Estimates from a network trained on simulations for materials that may not exist (not simulated directly).

SrNiOSe (space group P63mc), at 300 K by ML-DFT-r2SCAN -> lattice contribution to thermal conductivity in the isotopically pure limit 6.6 W m-1 K-1
Ba₂LaGaTe₅ (space group Cmc2₁, orthorhombic) by ML-r2SCAN+rVV10 -> r2SCAN-BTE orientationally averaged lattice thermal conductivity at 300 K in the isotopically pure limit 1.14 W m-1 K-1
cesium ruthenate (space group Pnma, orthorhombic), temperature: 300 by ML-DFT-r2SCAN -> r2SCAN-BTE orientationally averaged lattice thermal conductivity at 300 K in the isotopically pure limit 0.53 W m-1 K-1
half-Heusler ZrRhBi, temp. 300 K by ML-DFT-r2SCAN -> lattice contribution to thermal conductivity in the isotopically pure limit 13.3 W m-1 K-1
lutetium borate (space group R3̄c, rhombohedral) by ML-DFT-r2SCAN -> r2SCAN-BTE orientationally averaged lattice thermal conductivity at 300 K in the isotopically pure limit 9.2 W m-1 K-1
Ga₂O(PO₄) (space group P1̄, triclinic), temp. 300 K by ML-DFT-r2SCAN -> lattice contribution to thermal conductivity in the isotopically pure limit 3.01 W m-1 K-1
KNaMoO4 (space group P-1), at 300 K by ML-DFT-r2SCAN -> lattice contribution to thermal conductivity in the isotopically pure limit 0.89 W m-1 K-1
Li₃Al₅O₈(OH)₂ (space group P4₁2₁2, tetragonal) by ML-DFT-r2SCAN -> r2SCAN-BTE orientationally averaged lattice thermal conductivity at 300 K in the isotopically pure limit 9.9 W m-1 K-1
Sr₂HI₂F (space group P1̄, triclinic), temp. 300 K by ML-r2SCAN+rVV10 -> lattice contribution to thermal conductivity in the isotopically pure limit 1.21 W m-1 K-1
AlThF₇ (space group P2₁2₁2₁, orthorhombic), temp. 300 K by ML-DFT-r2SCAN -> lattice contribution to thermal conductivity in the isotopically pure limit 1.95 W m-1 K-1
SrGa₂TiO₆ (space group C2/c, monoclinic), temp. 300 K by ML-DFT-r2SCAN -> lattice contribution to thermal conductivity in the isotopically pure limit 3.4 W m-1 K-1
ordered Ga₀.₂₅Al₀.₇₅N (space group P6₃mc, hexagonal), temperature: 300 by ML-DFT-r2SCAN -> r2SCAN-BTE orientationally averaged lattice thermal conductivity at 300 K in the isotopically pure limit 151 W m-1 K-1
zirconium pyroarsenate (space group P2₁/c, monoclinic), temperature: 300 by ML-r2SCAN+rVV10 -> r2SCAN-BTE orientationally averaged lattice thermal conductivity at 300 K in the isotopically pure limit 1.47 W m-1 K-1
SrCdAsF (space group P4/nmm, tetragonal), temp. 300 K by ML-DFT-r2SCAN -> lattice contribution to thermal conductivity in the isotopically pure limit 2.73 W m-1 K-1
Li₁₄Sb₂O₃N₆ (space group P3̄, trigonal), temp. 300 K by ML-DFT-r2SCAN -> lattice contribution to thermal conductivity in the isotopically pure limit 5.3 W m-1 K-1
Ba₈Si₃IrS₁₂F₈ (space group P1̄, triclinic) by ML-DFT-r2SCAN -> r2SCAN-BTE orientationally averaged lattice thermal conductivity at 300 K in the isotopically pure limit 1.12 W m-1 K-1